Estimates, from a fitted model

compound | ML-estimated highest Γ-point phonon frequency [cm⁻¹]
Ba6Mg3Te3H4O20 is 1584
CaCoS3 is 412
Gd3AuOs is 166
Cd3W2Se4S3 is 406
CeSiOs0.1Ru0.9 is 351
KCl0.9Br0.1 is 162
CoS0.4Te1.6 is 308
RbGa(NH2)4 is 3341
Fe2W2O9 is 915
Sr3F3BiS2.25Te0.75 is 365
TeN2 is 1401
CdRuS3 is 395
In3NO6 is 1026
Cd2In2S5 is 377
calcium bichromate is 1005
Ca2TmAl2Fe2Si4 is 419
Fe2.86Co6.14S8 is 391
Sr2MgN2 is 561
Nb0.898Hf0.102P is 419
C2/m NbP2 is 452
TbSe3 is 237
CsAl4BiS8 is 541
Pnma C6O6S is 2225
Ta4InS8 is 441
Gd2FePrO6 is 661
RbAuN2 is 1480
Er2TeO2 (P-3m1, no. 164) is 480
YAgO2 is 599
SrZn(GeN2)2 is 834
rubidium tetrabromopalladate(II) is 241
KAuN2 is 1450
TbCe3As3P is 256